Neural-network predictions for real and hypothetical materials (not simulated directly)

When the a-Al₂O₃/Ti₃Be interface, interfacial oxygen 2 nm⁻² is calculated with ML-r2SCAN meta-GGA (remark: a learned potential made the glass), the work of separation with slabs frozen at the interface geometry is 3.45 J m-2.